Ag5RbTe3 exhibits an ML-estimated total thermal conductivity of 0.0032 W/(cm K).
NdO4PrSeTi exhibits an ML-estimated total thermal conductivity of 0.028 W/(cm K).
As5SiY3Zn exhibits an ML-estimated total thermal conductivity of 0.0062 W/(cm K).
AgCo0.58Ge1.42S4 exhibits an ML-estimated total thermal conductivity of 0.009 W/(cm K).
F8LuMn2Y exhibits an ML-estimated total thermal conductivity of 0.018 W/(cm K).
Fm-3m AgLaTe2 exhibits an ML-estimated total thermal conductivity of 0.028 W/(cm K).